Estimated by a model fitted to DFT

[surrogate r2SCAN+rVV10] SrBi₂O₄(100) on top of RbO(011): interfacial work of separation = 0.22 J/m2
[surrogate r2SCAN+rVV10] Ga-terminated Ti₂GaC(0001)/Sb(0001) interface (remark: this method has passed no lab check, and failed one on pairs that react): interfacial work of separation = 0.77 J/m2
[surrogate r2SCAN+rVV10] TaP(001) on top of PdSb₂(100): interfacial work of separation = 3.25 J/m2
[surrogate r2SCAN+rVV10] Pd(100) on top of RuO₂(101): interfacial work of separation = 2.31 J/m2
[surrogate r2SCAN+rVV10] AgMg(110) on La-ended La2SiO5(010) (X1 oxyorthosilicate structure) (remark: this method failed a lab check: a work of adhesion's change between two substrates): interfacial work of separation = 0.89 J/m2
[surrogate r2SCAN+rVV10] Fm-3m Co(111) on I4/mmm Rb2CaH4(001) (remark: this method failed a lab check: work of separation): interfacial work of separation = 0.78 J/m2
[surrogate r2SCAN+rVV10] InTe(110) on top of V(110): interfacial work of separation = 2.35 J/m2
[surrogate r2SCAN+rVV10] NiGe(101) on top of LaAsTe(001) (remark: this method failed a lab check: work of separation): interfacial work of separation = 1.59 J/m2
[surrogate r2SCAN+rVV10] Fm-3m PaAs(100) on Pbam PbZrO3(001) (remark: this method failed a lab check: work of separation): interfacial work of separation = 1.94 J/m2
[surrogate r2SCAN+rVV10] Ni₃C(101̄4) on top of ScTaO₄(111̄) (remark: this method failed a lab check: work of separation): interfacial work of separation = 1.34 J/m2
[surrogate r2SCAN+rVV10] LaPb₃(111) on top of HfS₂(0001) (remark: this method failed a lab check: work of separation): interfacial work of separation = 0.61 J/m2
[surrogate r2SCAN+rVV10] AgCoO₂(101̄0) on top of Sr₂Nb₂O₇(010): interfacial work of separation = 0.77 J/m2
[surrogate r2SCAN+rVV10] FeSi(110) on top of hexagonal BN(0001): interfacial work of separation = 0.37 J/m2
[surrogate r2SCAN+rVV10] MoP(101̄0) on top of ZrS(001): interfacial work of separation = 1.72 J/m2
[surrogate r2SCAN+rVV10] TmAu(110) on top of Zr(101̄0): interfacial work of separation = 2.75 J/m2
[surrogate r2SCAN+rVV10] AlN(0001)A on top of B₆P(0001): interfacial work of separation = 5.23 J/m2